# Approximate values from a learned model for possibly hypothetical materials

PbZr0.25Ge0.75O3/PbHfO3 heterojunction (substrate: LSAT(001)) / an ML model of a dielectric-dependent hybrid+SOC (remark: this method failed a lab check) / conduction band offset (PbHfO3 relative to PbZr0.25Ge0.75O3) -0.01 eV
CaSn0.5Ti0.5O3/Sr0.5Pb0.5SnO3 heterojunction (substrate: PbHf0.75Ti0.25O3(001)) / an ML model of a dielectric-dependent hybrid+SOC (remark: this method failed a lab check) / conduction band offset (Sr0.5Pb0.5SnO3 relative to CaSn0.5Ti0.5O3) -0.78 eV
SrSn0.5Ti0.5O3/LaAl0.5Y0.5O3 heterojunction (substrate: SrTiO3(001)) / an ML model of a dielectric-dependent hybrid+SOC (remark: this method failed a lab check) / conduction band offset (LaAl0.5Y0.5O3 relative to SrSn0.5Ti0.5O3) 1.74 eV
SrZr0.5Sn0.5O3/BaTi0.25Ge0.75O3 heterojunction (substrate: PbSnO3(001)) / an ML model of a dielectric-dependent hybrid+SOC (remark: this method failed a lab check) / conduction band offset (BaTi0.25Ge0.75O3 relative to SrZr0.5Sn0.5O3) -3.08 eV
β-AlIn0.25Ga0.75O3/β-AlGaO3 heterojunction (substrate: β-Al0.75Ga1.25O3(−201)) / an ML model of a dielectric-dependent hybrid+SOC (remark: this method failed a lab check) / conduction band offset (β-AlGaO3 relative to β-AlIn0.25Ga0.75O3) 0.25 eV
LaAl0.25Lu0.75O3/La0.5Bi0.5ScO3 heterojunction (substrate: KTaO3(001)) / an ML model of a dielectric-dependent hybrid+SOC (remark: this method failed a lab check) / conduction band offset (La0.5Bi0.5ScO3 relative to LaAl0.25Lu0.75O3) -2.19 eV
K0.5Na0.5TaO3/KTaO3 heterojunction (substrate: K0.5Na0.5TaO3(001)) / an ML model of a dielectric-dependent hybrid+SOC (remark: this method failed a lab check) / conduction band offset (KTaO3 relative to K0.5Na0.5TaO3) -0.13 eV
Ba0.5Sr0.5TiO3/LaScO3 heterojunction (substrate: SrSnO3(001)) / an ML model of a dielectric-dependent hybrid+SOC (remark: this method failed a lab check) / conduction band offset (LaScO3 relative to Ba0.5Sr0.5TiO3) 2.63 eV
Ca0.5Pb0.5HfO3/NaTaO3 on KTaO3(001) / an ML model of a dielectric-dependent hybrid+SOC (remark: this method failed a lab check) / conduction band offset (NaTaO3 relative to Ca0.5Pb0.5HfO3) -1.37 eV
β-Al1.25In0.25Ga0.5O3/β-(Al0.125Ga0.875)2O3 heterojunction (substrate: β-Ga2O3(001)) / an ML model of a dielectric-dependent hybrid+SOC (remark: this method failed a lab check) / conduction band offset (β-Al0.25Ga1.75O3 relative to β-Al1.25In0.25Ga0.5O3) -0.46 eV
CaHfO3/Ba0.5Pb0.5HfO3 heterojunction (substrate: BaHf0.75Ge0.25O3(001)) / an ML model of a dielectric-dependent hybrid+SOC (remark: this method failed a lab check) / conduction band offset (Ba0.5Pb0.5HfO3 relative to CaHfO3) -1.38 eV
KTa0.5Sb0.5O3/Y0.5Bi0.5Sc0.25In0.75O3 on NdScO3(001) / an ML model of a dielectric-dependent hybrid+SOC (remark: this method failed a lab check) / conduction band offset (Y0.5Bi0.5Sc0.25In0.75O3 relative to KTa0.5Sb0.5O3) 0.60 eV
NaNbO3/PbTiO3 heterojunction (substrate: LSAT(001)) / an ML model of a dielectric-dependent hybrid+SOC (remark: this method failed a lab check) / conduction band offset (PbTiO3 relative to NaNbO3) 0.21 eV
Ba0.5Sr0.5Zr0.5Hf0.5O3/BiScO3 heterojunction (substrate: PbHf0.25Ti0.75O3(001)) / an ML model of a dielectric-dependent hybrid+SOC (remark: this method failed a lab check) / conduction band offset (BiScO3 relative to Ba0.5Sr0.5Zr0.5Hf0.5O3) -0.88 eV
SrSnO3/CaHfO3 heterojunction (substrate: BiInO3(001)) / an ML model of a dielectric-dependent hybrid+SOC (remark: this method failed a lab check) / conduction band offset (CaHfO3 relative to SrSnO3) 2.66 eV
β-Al1.5In0.25Ga0.25O3/β-Al0.75In0.25GaO3 on β-AlGaO3(−201) / an ML model of a dielectric-dependent hybrid+SOC (remark: this method failed a lab check) / conduction band offset (β-Al0.75In0.25GaO3 relative to β-Al1.5In0.25Ga0.25O3) -0.50 eV